The numbers that follow are not calculations or measurements: all are machine-learned estimates of what the specified method would give. Some random noise has been added.

For Mg on Zn's site next to interstitial Ni in zinc-blende ZnSe (F-43m), ML-HSE06 gives the binding energy (positive if they attract) (between neutral defects) as 0.7 eV.
Using ML-HSE06, we find that the binding energy (positive if they attract) (between neutral defects) for the Ti–Ni complex (Ti<sub>i</sub>–Ni<sub>Ti</sub>) in tetragonal O<sub>3</sub>SrTi (I4/mcm, #140) is 7.5 eV.
When a Ti–Ru defect pair (Ti_Ge–Ru_Ge) in α-Ge is treated with ML-HSE06, the complex binding energy (neutral pair from neutral constituents, > 0 is attractive) is 1.3 eV.
We report the ML-HSE06 E_b (energy cost of separating the pair) for neutral pair from neutral constituents for a defect pair of P incorporated on the N sublattice and As incorporated on the N sublattice (P_N–As_N) in zincblende BN as 0.5 eV.
For reference, the ML-r2SCAN+rVV10 relaxed film-substrate work of separation for PtCoO$_2$(01-12) (delafossite structure) coated with Ag(001), with a sheet density of 4.6e14 F atoms per cm² at the boundary (remark: this method has passed no lab check, and failed one on pairs that react) is 1.75 J/m^2.
Estimated binding energy of the complex (energy released on pairing) for neutral defects for Hf_i–Fe_Si in zinc-blende Si0.5Ge0.5 (atomically ordered alloy) (ML-HSE06): 2.18 eV.
For a system consisting of the complex formed when Cl at an interstitial site joins a complex of one vacancy and one P on adjoining lattice sites in germanium (Ge) (remark: all defects neutral), the ML-HSE06 stepwise interstitial binding energy is about 2.7 eV.
